MnCoSi on β-Ga2O3(-201) / ML-r2SCAN meta-GGA / γ_int 2.36 J/m2
lanthanum/c-BN(110) metal-semiconductor junction / ML-r2SCAN meta-GGA / γ_int 1.87 J/m2
HfRu on GaAs(110) / ML-r2SCAN meta-GGA / γ_int 1.04 J/m2
ZrGa2/zinc sulfide (110) metal-semiconductor junction / ML-r2SCAN meta-GGA / γ_int 0.42 J/m2
MgAg on InAlAs2(001) / ML-r2SCAN meta-GGA / γ_int 0.35 J/m2
NbRh3 on 6H-SiC(0001) / ML-r2SCAN meta-GGA / γ_int 0.75 J/m2
vanadium digermanide/boron arsenide (001) metal-semiconductor junction / ML-r2SCAN meta-GGA / γ_int 1.20 J/m2
Ag3Sn/In2AsP(110) metal-semiconductor junction / ML-r2SCAN meta-GGA / γ_int 0.59 J/m2
TiZn2/InGaP2(001) metal-semiconductor junction / ML-r2SCAN meta-GGA / γ_int 0.11 J/m2
TaCr2 on GaAs(110) / ML-r2SCAN meta-GGA / γ_int 1.11 J/m2
IrSn2/zinc selenide (001) metal-semiconductor junction / ML-r2SCAN meta-GGA / γ_int 0.96 J/m2
ZrCr2/beryllium telluride (110) metal-semiconductor junction / ML-r2SCAN meta-GGA / γ_int 0.40 J/m2
Sc5Sn3 on AlP(001) / ML-r2SCAN meta-GGA / γ_int -0.06 J/m2
AuGa2/SiGe(001) metal-semiconductor junction / ML-r2SCAN meta-GGA / γ_int 0.75 J/m2
IrGe/F-terminated diamond(001) metal-semiconductor junction / ML-r2SCAN meta-GGA / γ_int -2.65 J/m2
Ti2Ga/silicon(111) metal-semiconductor junction / ML-r2SCAN meta-GGA / γ_int 0.24 J/m2